Estimated by a model fitted to DFT

## β-Ga2O3 (space group C2/m), interstitial Be next to interstitial N
ML-predicted HSE06 hybrid DFT results
binding energy (positive if they attract) (between neutral defects): 3.12 eV

## w-aluminium nitride, manganese-lithium pair (Mn(Al)–Li(Al))
ML-HSE06 hybrid DFT results
binding energy (positive if they attract) (Fermi level at the valence band's top): -0.01 eV

## monoclinic HfO2 (space group P21/c), Sn on Hf's site next to interstitial N
surrogate HSE06 hybrid DFT results
binding energy (positive if they attract) (Sn_Hf(0) + N_i(+2) → Sn_Hf–N_i(+2)): 0.3 eV

## α-aluminium oxide, iron-chromium pair (Fe(i)–Cr(i))
ML-estimated HSE06 hybrid DFT results
binding energy (positive if they attract) (between neutral defects): 0.89 eV

## α-gallium mononitride, vacancy-molybdenum pair (V(Ga)–Mo(Ga))
ML-estimated HSE06 hybrid DFT results
binding energy (positive if they attract) (between neutral defects): 3.75 eV

## alpha-quartz SiO2 (space group P3221), Zn on Si's site next to interstitial O
ML-estimated HSE06 hybrid DFT results
binding energy (positive if they attract) (Zn_Si(-2) + O_i(-2) → Zn_Si–O_i(-4)): -2.33 eV

## InGaZnO4 (indium gallium zinc oxide) (space group P2/m), tin-lanthanum pair (Sn(In)–La(Zn)), an ordered alloy
ML-estimated HSE06 hybrid DFT results
binding energy (positive if they attract) (La_Zn(+1) + Sn_In(+1) → La_Zn–Sn_In(+2)): -0.23 eV

## 4H-carborundum, tin-germanium pair (Sn(C)–Ge(Si))
surrogate HSE06 hybrid DFT results
binding energy (positive if they attract) (Fermi level at the conduction band's bottom): -0.18 eV

## diamond cubic elemental silicon, selenium-silver pair (Se(Si)–Ag(Si))
estimated HSE06 hybrid DFT results
binding energy (positive if they attract) (Fermi level at mid-gap): 1.91 eV

## diamond-cubic germanium, zinc-arsenic pair (Zn(Ge)–As(Ge))
surrogate HSE06 hybrid DFT results
binding energy (positive if they attract) (As_Ge(+1) + Zn_Ge(-2) → As_Ge–Zn_Ge(-1)): 0.87 eV

## monoclinic zirconium oxide (space group P21/c), silicon-germanium pair (Si(Zr)–Ge(Zr))
ML-predicted HSE06 hybrid DFT results
binding energy (positive if they attract) (Ge_Zr(+1) + Si_Zr(+1) → Ge_Zr–Si_Zr(+2)): 0.43 eV

## c-indium sesquioxide, nickel-beryllium pair (Ni(In)–Be(In))
ML-HSE06 hybrid DFT results
binding energy (positive if they attract) (Be_In(-1) + Ni_In(0) → Be_In–Ni_In(-1)): 0.29 eV

## alpha-quartz GeO2 (space group P3121), K on Ge's site next to interstitial Be
ML-HSE06 hybrid DFT results
binding energy (positive if they attract) (K_Ge(-2) + Be_i(+2) → K_Ge–Be_i(0)): 3.84 eV